Estimates, from a fitted model

Columns: ML-estimated thermal conductivity [W/(cm K)]; ML-estimated Debye temperature θ_D [K]
Co2NaP2: 0.215 368
Sb2.9IrIn0.1: 0.069 251
GeC: 5.4 741
Pt0.03Pd0.97S2: 0.404 252
ZnP: 0.0311 380
Te2PdO6: 0.0414 316
Sn2GaAs3: 0.117 247
Na8SiTe6: 0.0077 167
CrCoO2: 0.101 512
AlTe: 0.079 199
Ga1.6Sb0.4S3 [R-3m]: 0.0135 255
NdGa0.85Al0.15O3: 0.0413 499
GaK3As2: 0.0129 195
Ba0.16Sr0.84SnO3: 0.0330 517
Er2Yb2Lu2Si5.4Ti0.6O21: 0.0376 488
CMg2Si2: 0.088 585